Estimates, from a fitted model

Each compound, then its ML-estimated ΔH_f [eV per atom]
Zr₃.₂₅Ge₀.₇₅: -0.52
AgGa₅O₈: -2.02
NiSb₄: -0.13
KReAgBrO7: -0.95
AsO: -1.04
Mg₇V₄S₃O₂₆: -2.47
LiSb: -0.44
LaF2: -3.91